Surrogate-model predictions

{"formula": "BaSnO3(100) (Pm-3m) on top of Si(100) (Fd-3m)", "xc": "estimated r2SCAN+rVV10", "work per unit area to separate the interface into two free surfaces [J m⁻²]": 2.9}
{"formula": "P6/mmm LaCu2(10-11) on P63/mmc Nb2GaC(0001)", "xc": "estimated r2SCAN+rVV10", "work per unit area to separate the interface into two free surfaces [J m⁻²]": 3.2}